These calculated values have been blurred a little, so none is exact.

[approximate HSE06] The (0/+4) level's depth below the conduction band minimum for the B(C)–Al(Si) pair in 4H-SiC is about 2.78 eV.
In this work, the conduction-band offset (Cu₂SnS₃ minus As₂Te₃) for Cc Cu2SnS3(010) on C2/m As2Te3(001) at the approximate r2SCAN+rVV10 with HSE06 band edges level is about -1.0 eV.
Within the approximate r2SCAN approximation, the (0/+1) level relative to the valence band maximum for the Mg(Ga)–Be(Ga) pair in β-Ga₂O₃ (C2/m, monoclinic) (remark: the host may rearrange around Be_Ga–Mg_Ga(+1)) takes the value 0.07 eV.
For a-Ti₀.₅₀Si₀.₅₀/Si contact sample 17 with interstitial P in the film (site 3, neighbors: 4 Ti, 4 Si), the approximate r2SCAN (VASP, relaxed) segregation energy with respect to a bulk site is about -0.77 eV.
The predicted E_bind for neutral defects (> 0 is attractive) for the Y(Zr)–N(O) pair in ordered Hf₀.₅Zr₀.₅O₂ (Pc, monoclinic, ordered mixed crystal), using approximate HSE06, is 1.19 eV.
Question: For Sb replacing N at the interface between Al₀.₂₅Ga₀.₇₅N and the GaN(0001) substrate (0.71×10¹⁴ cm⁻²), what is the energy of segregation to the interface from within Al₀.₂₅Ga₀.₇₅N in approximate r2SCAN? Answer: -0.40 eV.
This section concerns the Mg(Sc)–Mg(Sc) pair in cubic Sc₂O₃ (Ia-3, cubic), whose metastable acceptor ionization energy (-1/0) in approximate r2SCAN is 0.63 eV.
When Ga in place of Ge or Si at the interface of Si0.5Ge0.5 on Ge(001) (1.55×10¹⁴ per cm²) (remark: the alloy is an ordered stand-in) is treated with approximate r2SCAN, the relative solute energy in bulk Si₀.₅Ge₀.₅ (solute in bulk Ge taken as zero) is 0.25 eV.
Entry for the Sn(In)–C(O) pair in c-In₂O₃: approximate HSE06 metastable (+3/+4) level's depth below the conduction band minimum = 0.5 eV.
Our approximate HSE06+SOC estimate of the valence-band offset (Al₀.₆₂₅Ga₀.₃₇₅N minus GaN) for the AlGaN (62.5% Al)/GaN interface, strained to GaN (0001) (remark: this method failed a lab check: barrier for holes) is about -0.19 eV.
What does approximate r2SCAN give for the E_mig for 3D diffusion of migration of the Ga(Rh)–V(Rh) pair in Rh? about 1.9 eV.
Method: approximate r2SCAN; property: E(impurity at interface) − E(impurity in bulk Si); structure: Bi_Si at the GaP/Si(001) heterointerface (1.69×10¹⁴ cm⁻²); value: about 0.04 eV.
For the Ag(001)/LaGaO₃(010) interface, the n-SBH at the approximate r2SCAN+rVV10 with HSE06 band edges level of theory is about 3.4 eV.
We report the approximate r2SCAN+rVV10 with HSE06 band edges conduction-band offset (AgGaTe₂ minus Si₃N₄) for I-42d AgGaTe2(101) on P31c Si3N4(10-10) as about -3.51 eV.
